Approximate values from a learned model (not simulated directly):

With ML-r2SCAN, we obtain for an amorphous SiO2–HfO2 dielectric stack incorporating a layer of Al–La–O with cation fractions of 75% Al and 25% La (remark: a learned potential made the glass; this method failed a lab check; the HfO2 is largely crystalline) a threshold voltage shift of -0.162 V.

With ML-r2SCAN+rVV10 with HSE06 band edges, we obtain for Cc BiScO3(010) on Cm InGa3N4(010) [wurtzite (11-20)] a valence band lineup (BiScO3 measured from InGa3N4) of -0.97 eV.

With ML-r2SCAN, we obtain for Cu3Os on top of HfO2, interfacial oxygen 2 nm⁻² (remark: a learned potential made the glass; this method failed a lab check) an EWF of 4.57 eV.

With ML-r2SCAN with HSE06 band edges, we obtain for interstitial O in GaVO4 (Cc) (in the growth that favours it most) (remark: further charges may be stable) an energy of defect formation with the Fermi level at the gap centre of 2.46 eV.

Calculations on a vacancy on the Cs sublattice in CsErCdTe3 (Cmcm) with ML-r2SCAN with HSE06 band edges (remark: further charges may be stable; 4f levels left out) yield a trap level Et − Ev (0/1-) of 0.05 eV.

Calculations on In0.1875Al0.125Ga0.6875N/AlxGa1−xN (x = 0.875) (substrate: GaN(0001)) with ML-HSE06+SOC (remark: this method failed a lab check) yield a conduction band lineup (Al0.875Ga0.125N measured from In0.1875Al0.125Ga0.6875N) of 1.49 eV.

Calculations on Al alloyed with Te (T = 700 K) with ML-r2SCAN yield a free energy change per solute atom on segregation from the bulk to grain boundaries of -1.08 eV.

With ML-r2SCAN, we obtain for Lu2GeO5 (Imm2) an optical dielectric constant calculated with r2SCAN of 3.57.